We used a machine-learned model to estimate what the named method would give for every value below; these are not calculations or measurements. Some random noise has been added.

When a single Sc atom replacing Ge paired with an extra N atom between lattice sites at nearest-neighbour distance in SiGe (F-43m) is treated with estimated HSE06, the binding energy (cost of moving the two defects far apart, all species neutral) is 2.52 eV.
In estimated HSE06, the interstitial-to-cluster binding energy associated with a single Hf interstitial bound to a single B4V defect in silicon (remark: all defects neutral) is about 5.09 eV.
System: an interstitial S atom and an extra B atom between lattice sites on neighbouring sites in SiGe; functional: estimated HSE06; defect-pair binding energy (all species neutral, positive for attraction): 1.69 eV.
In this work, the pair binding energy (energy of the isolated neutral defects minus that of the neutral pair) for Pd on the Ge sublattice directly beside Li on the Ge sublattice in SiGe, ordered as zinc blende (the real alloy is random) at the estimated HSE06 level is about 0.77 eV.
With estimated HSE06, the neutral-interstitial binding energy for the defect in germanium made by adding the Hf_i defect to a vacancy with three Bi on neighbouring lattice sites is 1.11 eV.
When the Cu_i defect bound to a single C2V defect in Si is treated with estimated HSE06, the sequential binding energy (energy with which the preformed neutral cluster holds one further neutral interstitial) is about 3.24 eV.
As for substitutional In on the Si site adjacent to substitutional Cd on the Si site in SiGe, the pairing energy (isolated neutral defects minus neutral pair, positive if bound) with estimated HSE06 comes out at about 0.69 eV.
Result for the S2Zn2V cluster in Ge (Fd-3m) (remark: all defects neutral), estimated HSE06 level, total cluster binding energy: about 6.2 eV.
The predicted pair binding energy (neutral charge states, negative if unbound) for one Se atom in place of a host Si atom and Fe at a site normally held by Si in adjacent positions in the SiGe lattice, using estimated HSE06, is 1.7 eV.
With exchange and correlation described by estimated HSE06, the binding energy for the nearest-neighbour pair of N at a site normally held by Ge and Bi occupying one Ge site in germanium (remark: all defects neutral) is about 1.60 eV.
Turning to the nearest-neighbour configuration of Fe at a site normally held by Ge and a substitutional As atom in Ge, the estimated HSE06 complex binding energy (sum of the two neutral formation energies minus that of the neutral pair) amounts to about 1.7 eV.
Estimated HSE06 puts the interstitial-to-cluster binding energy for the complex formed when the Nb_i defect joins the vacancy-centred B2V cluster in silicon (remark: all defects neutral) at about 3.71 eV.
